Estimates from a network trained on simulations for possibly hypothetical materials.

Q: What does ML-r²SCAN give for LaNi2Co2 (space group I4/mmm)?
A: The plasmonic figure of merit −ε′/ε″ at 633 nm is 0.15.

Q: What does ML-r²SCAN give for Y4NiCu2Pd (space group R-3m)?
A: The plasmonic figure of merit −ε′/ε″ at 633 nm is 0.31.

Task: estimate the ML-r²SCAN result for Sr2Ag5Al4Ge (space group Amm2, no. 38).
Answer: plasmonic figure of merit −ε′/ε″ at 633 nm 0.09

Task: estimate the ML-r²SCAN result for Na4Cu2GeGaSe2 (space group Pm, no. 6).
Answer: plasmonic figure of merit −ε′/ε″ at 633 nm 0.02

Q: What does ML-r²SCAN give for K20NaTe5O4 (space group F-43m, no. 216)?
A: The plasmonic figure of merit −ε′/ε″ at 633 nm is 0.03.

Task: estimate the ML-r²SCAN result for VCo2Ge3Mo2W6 (space group Cmmm, no. 65).
Answer: plasmonic figure of merit −ε′/ε″ at 633 nm 0.00

Task: estimate the ML-r²SCAN result for Ni3Pt2Ga2 (space group Ibam, no. 72).
Answer: plasmonic figure of merit −ε′/ε″ at 633 nm 0.35

Task: estimate the ML-r²SCAN result for Ba13Zn3Sn6 (space group Cm, no. 8).
Answer: plasmonic figure of merit −ε′/ε″ at 633 nm 0.00

Q: What does ML-r²SCAN give for Ba2ScP (space group P4/mmm, no. 123)?
A: The plasmonic figure of merit −ε′/ε″ at 633 nm is 0.02.

Q: What does ML-r²SCAN give for Y5Ba (space group C2221, no. 20)?
A: The plasmonic figure of merit −ε′/ε″ at 633 nm is 0.12.

Q: What does ML-r²SCAN give for ordered CuGa0.5In0.5 (space group Pmmn, no. 59)?
A: The plasmonic figure of merit −ε′/ε″ at 633 nm is 0.69.

Q: What does ML-r²SCAN give for Sc2MgCa4Ga (space group R-3m, no. 166)?
A: The plasmonic figure of merit −ε′/ε″ at 633 nm is 0.54.

Task: estimate the ML-r²SCAN+rVV10 result for SnCe8S (space group R3m).
Answer: plasmonic figure of merit −ε′/ε″ at 633 nm 0.26

Task: estimate the ML-r²SCAN result for Er2Pd2Pb (space group P4/mbm, no. 127).
Answer: plasmonic figure of merit −ε′/ε″ at 633 nm 0.09

Task: estimate the ML-r²SCAN result for Co5TePdAu2 (space group Pmmn, no. 59).
Answer: plasmonic figure of merit −ε′/ε″ at 633 nm 0.33

Q: What does ML-r²SCAN+rVV10 give for Ba3InO (space group Pm-3m, no. 221)?
A: The plasmonic figure of merit −ε′/ε″ at 633 nm is 0.09.